Formula & Symmetry & Case & Functional & Remark & Result \\
\hline
cubic BP & F$\bar{4}$3m, No. 216 & Sb$_\text{P}$ defect, in the growth limit that most favours this defect & ML-r2SCAN with HSE06 band edges & further charges may be stable & formation energy (E$_F$ = E$_g$/2) 1.97 eV \\
tetragonal CrO$_3$Rh & I$\bar{4}$m2, No. 119 & - & ML-DFT-r2SCAN & - & electronic part of the relative permittivity at the r²SCAN level 8.6 \\
beta-W & - & dilute-limit Si incorporation & ML-DFT-r2SCAN & - & enthalpy of dissolution of the solute from its elemental form 0.19 eV \\
trigonal InRbS$_6$Se$_2$ & P$\bar{3}$1m, No. 162 & - & ML-r2SCAN+rVV10 & - & average lattice thermal conductivity κ$_L$ at 300 K without isotope scattering (Boltzmann transport equation, r2SCAN) 0.81 W/m·K \\
Hf$_3$Rh/a-ZrO$_2$ interface & - & - & ML-DFT-r2SCAN & a learned potential made the glass & ideal work of separation with unrelaxed surfaces 4.22 J m⁻² \\
tetragonal Cu$_2$F$_8$LaNa & I422, No. 97 & - & ML-DFT-HSE06 & - & ε$_{inf}$ 2.27 \\
KThP6Se10 & P21/c & - & ML-DFT-HSE06 & - & estimated band gap 2.29 eV \\
orthorhombic MgN$_3$Th$_2$ & Immm, No. 71 & - & ML-r2SCAN, from the Fermi surface & - & direction-averaged plasma frequency 3.16 eV \\
melt-quenched amorphous Ta$_{0.82}$Ge$_{0.18}$O$_{2.41}$ & - & - & ML-r2SCAN with HSE06's shift & a learned potential made the glass; this method failed a lab check & estimated E$_g$ (Tauc) 4.77 eV \\
Al2Si4O11 & P-1 & - & ML-DFT-r2SCAN & - & α$_V$/3 at 300 K 4.6 ×10⁻⁶ K⁻¹ \\
InAs$_{1-x}$Sb$_x$ (x = 0.1875)/In$_x$Al$_{1-x}$As (x = 0.6875) heterojunction (substrate: GaSb(001)) & - & - & ML-HSE06+SOC & this method failed a lab check & barrier height for electrons going from InAs$_{0.8125}$Sb$_{0.1875}$ to In$_{0.6875}$Al$_{0.3125}$As 0.36 eV \\
monoclinic S$_8$TeTi$_3$ & P2/c, No. 13 & - & ML-DFT-HSE06 & without LO-TO splitting & highest Γ-point phonon frequency 425 1/cm \\
hexagonal CaTe & P6$_3$/mmc, No. 194 & - & ML-DFT-r2SCAN & without LO-TO splitting & highest Γ-point phonon frequency 209 1/cm \\
monoclinic Ba$_2$Fe(VO$_4$)$_2$·4H$_2$O(102) & P2$_1$/c, No. 14 & from the bulk band edges & ML-DFT-HSE06 & - & valence band maximum below the vacuum level 5.40 eV \\
AlN (000$\bar{1}$)–ScNiGa$_2$ interface & - & - & ML-DFT-r2SCAN & - & interface energy 1.61 J m⁻² \\
Sr2Si3Zn4 & Cmce & - & ML-DFT-r2SCAN & - & unscreened plasma frequency 3.08 eV \\
monoclinic CdGe$_2$In$_6$MgN$_{10}$ & P2, No. 3 & - & ML-DD-RSH-CAM with spin-orbit coupling & - & estimated band gap 1.44 eV \\
cubic Fe$_3$Al (100)/hexagonal ZnO (11$\bar{2}$0) interface & - & - & ML-r2SCAN+rVV10 & this method failed a lab check & interface separation energy 2.45 J m⁻² \\
monoclinic O$_6$PtY$_2$Zn & P2$_1$/c, No. 14 & - & ML-DFT-r2SCAN & - & hole mass 2.12 m0 \\
orthorhombic Cd$_3$Ni$_8$Sc$_3$SnY & Pmmm, No. 47 & - & ML-DFT-r2SCAN & - & rigidity modulus 44.8 GPa \\
orthorhombic TiP$_2$S$_6$ (100) with a cubic ScPt$_3$ (110) overlayer & - & - & ML-r2SCAN+rVV10 with HSE06 band edges & this method failed a lab check & electron injection barrier 0.63 eV \\
melt-quenched amorphous Al$_{0.64}$Y$_{0.2}$Si$_{0.16}$O$_{1.58}$ & - & - & ML-DFT-r2SCAN & a learned potential made the glass & estimated band gap including tail states 4.37 eV \\
monoclinic CoNiO$_{12}$P$_4$ & C2/c, No. 15 & interchange of one Co atom and one Ni atom, charge: 0 & ML-DFT-r2SCAN & - & antisite pair formation energy (nearby sites) 0.58 eV \\
LuFe3 & R-3m & - & ML-DFT-r2SCAN & - & unscreened plasma frequency 3.24 eV \\
W2Ag & Pbcn & (111) surface & an ML model of the study of adsorption in HSE06+D4 (starting from r2SCAN's structures) & - & OH adsorption energy (HSE06+D4) -1.61 eV \\
orthorhombic Hf$_2$LaPo$_3$(010) & Immm, No. 71 & - & ML-RPBE & - & RPBE-calculated nitrogen adsorption energy ΔE_N* -1.68 eV \\
tetragonal Ga$_4$In$_4$Te$_{19}$Tl$_2$(111) & P$\bar{4}$, No. 81 & - & ML-DFT-r2SCAN & - & valence band maximum below the vacuum level 5.21 eV \\
Ca3N2 & R-3m & - & ML-DFT-HSE06 & - & ε$_{inf}$ 5.26 \\
Sr3Cu8Ni4Ru9 & P-6m2 & - & ML-DFT-r2SCAN & - & unscreened plasma frequency 3.12 eV \\
triclinic BBi$_3$O$_{15}$S$_3$ & P$\bar{1}$, No. 2 & Si$_\text{Bi}$ defect, in the growth limit that most favours this defect & ML-r2SCAN with HSE06 band edges & further charges may be stable & formation energy (E$_F$ = E$_g$/2) 2.54 eV \\
trigonal ClGaHgS(11$\bar{2}$0) & P3m1, No. 156 & - & ML-r2SCAN+rVV10 & - & surface energy per unit area 0.38 J m⁻² \\
crystalline HfWC2 on amorphous HfO2 with 4.5 O/nm² between them & - & - & ML-DFT-r2SCAN & a learned potential made the glass & ideal work of separation with unrelaxed surfaces 3.34 J m⁻² \\